Values estimated by a neural network for known or invented materials

We ran ML-DFT-r2SCAN on BaSrLi10Al3W3 (Pmmn) and found that its real part of the relative permittivity at 633 nm is -2.5. When Ca2La4In3PdRh3 (C2/m) is calculated with ML-DFT-r2SCAN, the real part of the relative permittivity at 633 nm is -0.2. We ran ML-DFT-r2SCAN on Nb5Ru6Ge (Immm) and found that its real part of the relative permittivity at 633 nm is 11.4. We ran ML-DFT-r2SCAN on Y2NbMo5Si2 (Immm) and found that its real part of the relative permittivity at 633 nm is 5.4. We ran ML-DFT-r2SCAN on Zr2CP (P63/mmc) and found that its real part of the relative permittivity at 633 nm is 9.0. We ran ML-DFT-r2SCAN on Sc4TiNb3N8 (R-3m) and found that its real part of the relative permittivity at 633 nm is -8.5. We ran ML-DFT-r2SCAN on BaCuAl4 (C2/m) and found that its real part of the relative permittivity at 633 nm is -5.3. We ran ML-DFT-r2SCAN on MnCoPtGe (F-43m) and found that its real part of the relative permittivity at 633 nm is 12.8. When Sr4Au5Ag2 (P2/m) is calculated with ML-DFT-r2SCAN, the real part of the relative permittivity at 633 nm is -3.8. We ran ML-DFT-r2SCAN on Mg2AuCoSb2 (Ibam) and found that its real part of the relative permittivity at 633 nm is 7.8. We ran ML-DFT-r2SCAN on Zr3Ga3Ni5Ru5Rh (P42/mmc) and found that its real part of the relative permittivity at 633 nm is 2.5. We ran ML-DFT-r2SCAN on Y2CuIr (Amm2) and found that its real part of the relative permittivity at 633 nm is -0.8. When Ti3VCo2 (Cmmm) is calculated with ML-DFT-r2SCAN, the real part of the relative permittivity at 633 nm is 6.5. We ran ML-DFT-r2SCAN on Ga6AuIn2 (C2/m) and found that its real part of the relative permittivity at 633 nm is -34.1. We ran ML-DFT-r2SCAN on Ca6Al2Ni3Rh3 (Cmcm) and found that its real part of the relative permittivity at 633 nm is -3.1. When PrSc2Pt2 (I4/mmm) is calculated with ML-DFT-r2SCAN, the real part of the relative permittivity at 633 nm is -4.0. We ran ML-r²SCAN+rVV10 on KAg2PtBr8 (P2/m) and found that its real part of the relative permittivity at 633 nm is 5.0. When ScAg4Zn2 (I4/mmm) is calculated with ML-DFT-r2SCAN, the real part of the relative permittivity at 633 nm is -9.0. We ran ML-DFT-r2SCAN on Pd2AuAl2 (Pmma) and found that its real part of the relative permittivity at 633 nm is -7.1. We ran ML-r²SCAN+rVV10 on ZnAuGaSe3 (Cm) and found that its real part of the relative permittivity at 633 nm is 8.7. When Pd3Cu2Al (Cmmm) is calculated with ML-DFT-r2SCAN, the real part of the relative permittivity at 633 nm is -8.5. When Sc2NiAs2 (P63/mmc) is calculated with ML-DFT-r2SCAN, the real part of the relative permittivity at 633 nm is 7.2. When Y6PdAl5 (Immm) is calculated with ML-DFT-r2SCAN, the real part of the relative permittivity at 633 nm is 0.1. We ran ML-DFT-r2SCAN on Ba2ScZn3La4 (P-4m2) and found that its real part of the relative permittivity at 633 nm is -7.5.